Machine-learning estimates, not calculations

Task: estimate the ML-r2SCAN result for the +2 state of the interstitial Fe atom in silicon.
Answer: hopping barrier for long-range diffusion 0.73 eV

Task: estimate the ML-estimated r2SCAN result for migration of interstitial nitrogen in AlAs (F-43m) (zinc-blende, charge -3).
Answer: migration energy 1.56 eV

Q: What does surrogate r2SCAN give for substitutional Mo on the Au sublattice diffusing with a Au vacancy in Au (Fm-3m) (fcc)?
A: The kinetic barrier to long-range diffusion is 1.06 eV.

Q: What does ML-r2SCAN give for interstitial Co in charge state +1 in zinc-blende GaSb?
A: The migration energy is 0.43 eV.

Task: estimate the ML-estimated HSE06 result for migration of interstitial Ta in SnO2 (P42/mnm) (rutile, charge +2).
Answer: kinetic barrier to long-range diffusion 1.55 eV

Q: What does estimated r2SCAN give for barium migration by the vacancy mechanism in TaN (P-6m2) (WC-type, on N's site, paired with a vacancy of N)?
A: The migration barrier is 4.73 eV.

Task: estimate the estimated HSE06 result for mobile interstitial Ba, q = +2 in BAs (zinc-blende).
Answer: long-range migration barrier 1.83 eV

Q: What does ML-estimated r2SCAN give for interstitial Ti atoms with charge +2 in CdTe (zinc-blende)?
A: The migration barrier is 1 eV.